{"compound": "rubidium metaborate (RbBO2)", "space_group": "R-3c", "method": "ML-r2SCAN+rVV10", "net magnetic moment μ [μ_B/atom]": 0.00}
{"compound": "Ir2Sc3Zn3", "space_group": "P-62m", "method": "ML-r²SCAN", "interband contribution to ε2 at 2 eV": 16}
{"compound": "Y4In3BiO12", "space_group": "R3c", "method": "ML-DD-r2SCANH", "smallest vertical gap relative to the band gap Eg, both from DD-r2SCANH [eV]": 0.06}
{"compound": "Ca2InMoS6", "space_group": "P1", "method": "ML-r2SCAN+U shifted to the HSE06 gap", "direct absorption coefficient at 589 nm [per μm]": 14}
{"compound": "BiRh2Si", "space_group": "Pmc2_1", "method": "ML-r²SCAN", "interband contribution to ε2 at 1.25 eV": 26}
{"compound": "CdBr2", "space_group": "P-3m1", "system": "at 300 K", "method": "ML-r2SCAN+rVV10", "percentage of lattice thermal conductivity from wave-like tunnelling": 6}
{"compound": "F5LaO15Si4Sr2Y4", "space_group": "I-4", "method": "ML-r²SCAN", "ionic contribution to the dielectric constant": 10}
{"compound": "CaMoO6Sb", "space_group": "C2/c", "method": "ML-r2SCAN+U", "energy separation to the next valence band of the same spin [eV]": 0.00}
{"compound": "CaMgNa2O8P2", "space_group": "P-3", "system": "temp. 300 K", "method": "ML-r²SCAN", "median group velocity vg of the heat carriers [km s⁻¹]": 3.3}
{"compound": "Nb2NiRu", "space_group": "P4/mmm", "method": "ML-r²SCAN", "smallest principal Drude plasma energy ħω_p [eV]": 4.7}
{"compound": "GaInPt2Sr", "space_group": "I-4m2", "method": "ML-r²SCAN", "bare conduction-electron plasma energy Ep [eV]": 5.7}
{"compound": "C4TeSe3", "space_group": "R3m", "system": "at 300 K", "method": "ML-r2SCAN+rVV10", "CV per unit volume [MJ/(m³ K)]": 1.5}